Approximate values: calculated results with some random noise added.

In the approximate r2SCAN+rVV10 with HSE06 band edges description of the C2/m arsenic telluride (100)/P-3m1 titanium disulfide (0001) interface, the valence band lineup (As<sub>2</sub>Te<sub>3</sub> measured from TiS<sub>2</sub>) is about -0.19 eV.
In the approximate HSE06 hybrid DFT description of substitutional P on the Sb site at the InAs/GaSb(001) interface (1.33×10¹⁴ atoms/cm²), the energy of segregation to the interface from within GaSb is -0.10 eV.
Our approximate r2SCAN meta-GGA estimate of the E<sub>seg</sub> at the most stable site for N dissolved in Al at 700 K is about -0.6 eV.
Modelling P for Si in plane 3 (site 4, with 4 Si as neighbours) at a contact of amorphous Ti0.50Si0.50 on Si, sample 14 with approximate r2SCAN (VASP, relaxed), one finds that the segregation energy relative to the bulk is -0.6 eV.
Using approximate r2SCAN meta-GGA, we find that the activation energy for diffusion for diffusion of the Si<sub>Pt</sub>-V<sub>Pt</sub> complex in fcc platinum (remark: The final single points moved r2SCAN's barrier by -0.10 eV, so it depends on the k-points, or on which electronic state a run finds) is about 0.36 eV.
Turning to the C<sub>N</sub>–C<sub>N</sub> pair in wurtzite aluminum nitride (remark: C_N–C_N(+4) may not be converged), the approximate r2SCAN meta-GGA binding energy E<sub>b</sub> for C<sub>N</sub>[+] + C<sub>N</sub>[3+] ⇌ (C<sub>N</sub>-C<sub>N</sub>)[4+] (energy cost of separating the pair) amounts to 2.99 eV.
The short answer is that the approximate r2SCAN meta-GGA (3+/2+) charge transition level above the VBM for the As<sub>Ga</sub>–As<sub>Ga</sub> pair in zinc-blende gallium arsenide is 0.2 eV.
For the Cu<sub>i</sub>–Zr<sub>Hf</sub> pair in monoclinic hafnium oxide (P2<sub>1</sub>/c), the metastable (0/-) charge transition level above the VBM at the approximate r2SCAN meta-GGA level of theory is 4.12 eV.
The approximate HSE06 + SOC ΔΦ<sub>Bn</sub> for the S dopant occupying Si site 2 in plane 1 of an amorphous Ti<sub>0.50</sub>Si<sub>0.50</sub> contact to Si (2 Ti and 3 Si nearest neighbors, sample 13) is about -0.3 eV.
In approximate HSE06 hybrid DFT, the metastable (+/0) charge transition level below the CBM associated with the Zn<sub>Sn</sub>–N<sub>O</sub> pair in rutile tin dioxide (P4<sub>2</sub>/mnm) is 0.94 eV.
The short answer is that the approximate r2SCAN meta-GGA binding energy E<sub>b</sub> for S<sub>P</sub>[+] + Zn<sub>Ga</sub>[-] ⇌ (S<sub>P</sub>-Zn<sub>Ga</sub>)[0] (energy cost of separating the pair) for the Zn<sub>Ga</sub>–S<sub>P</sub> pair in zinc-blende gallium phosphide is about 0.95 eV.
Approximate r2SCAN with hybrid band edges predicts the CBO (Ta<sub>0.9</sub>Al<sub>0.1</sub>O<sub>2.4</sub> minus Ge) for amorphous Ta0.9Al0.1O2.4 on Ge (remark: a learned potential made the glass; this method failed its lab check) to be about 1.46 eV.
The approximate r2SCAN meta-GGA data give the peak energy of the highest guest-atom jump for diffusion of the Ge<sub>W</sub>-V<sub>W</sub> complex in bcc tungsten as about 0.18 eV.
Estimated binding energy E<sub>b</sub> for E<sub>F</sub> at midgap (energy cost of separating the pair) for the P<sub>N</sub>–F<sub>N</sub> pair in wurtzite gallium nitride (approximate HSE06 hybrid DFT): -0.22 eV.
When the H<sub>i</sub>–Ga<sub>Zn</sub> pair in wurtzite zinc oxide (P6<sub>3</sub>mc) is treated with approximate HSE06 hybrid DFT, the binding energy E<sub>b</sub> for neutral defects (energy cost of separating the pair) is about -0.5 eV.
Here the E<sub>seg</sub> at the most stable site for Ge dissolved in Ag at 700 K is given by approximate r2SCAN meta-GGA as about -0.32 eV.
What does approximate HSE06 hybrid DFT give for the partition energy in In<sub>0.25</sub>Ga<sub>0.75</sub>N relative to GaN of Fe in place of Ga or In at the interface of In0.25Ga0.75N on GaN(0001) (2.85×10¹⁴ per cm²) (remark: a nearly equal site gives another shift)? about -0.1 eV.
